formula	space group	method	formation energy with SOC [eV atom⁻¹]
PrIrAl5 intermetallic	P4/mmm, tetragonal	ML-r²SCAN	-0.64